{"compound": "V₆Cr₂Hg₂C₇O₁₄", "space_group": "#119", "method": "ML-r²SCAN+U", "Poisson ratio": 0.343}
{"compound": "Th₄Ti₂MnFe₃Si₄", "space_group": "#160", "method": "ML-r²SCAN", "Poisson ratio": 0.284}
{"compound": "NbS₂Br₂", "space_group": "#12", "method": "ML-r²SCAN+rVV10", "Poisson ratio": 0.256}
{"compound": "lanthanum oxyselenide", "space_group": "#139", "method": "ML-r²SCAN", "Poisson ratio": 0.309}
{"compound": "Tm₂Rh₄In₃", "space_group": "#190", "method": "ML-r²SCAN", "Poisson ratio": 0.346}
{"compound": "Sr2TaSi4O9", "space_group": "P4/mmm", "method": "ML-r²SCAN", "Poisson ratio": 0.301}
{"compound": "CaTi4(AsS4)6", "space_group": "R-3", "method": "ML-r²SCAN", "Poisson ratio": 0.254}
{"compound": "La₃Fe₂N₁₀", "space_group": "#12", "method": "ML-r²SCAN+U", "Poisson ratio": 0.335}
{"compound": "La₁₂Y₈Mg₄Pd₉Pt₂", "space_group": "#156", "method": "ML-r²SCAN", "Poisson ratio": 0.348}
{"compound": "vanadium diphosphide", "space_group": "#58", "method": "ML-r²SCAN", "Poisson ratio": 0.181}
{"compound": "Al₇V₈Cr₂", "space_group": "#92", "method": "ML-r²SCAN", "Poisson ratio": 0.226}
{"compound": "Ba₃Ir₇Al₂", "space_group": "#166", "method": "ML-r²SCAN", "Poisson ratio": 0.328}
{"compound": "Ba₂MnSO₆", "space_group": "#225", "method": "ML-r²SCAN+U", "Poisson ratio": 0.275}
{"compound": "Y2V2Ge4SbPd12Cl", "space_group": "R-3", "method": "ML-r²SCAN", "Poisson ratio": 0.353}
{"compound": "BiFeNbO₆", "space_group": "#149", "method": "ML-r²SCAN+U", "Poisson ratio": 0.296}
{"compound": "BaMgZn₂Sn", "space_group": "#107", "method": "ML-r²SCAN", "Poisson ratio": 0.242}